## SrMg9Al3 in C2/m, no. 12
ML-r²SCAN results
enthalpy of formation: -0.05 eV/atom

## Y2O3 in Ia-3, Y migration by the vacancy mechanism, charge: 3, path: the easiest
ML-HSE06 on a learned potential's paths results
migration energy ΔEm: 2.46 eV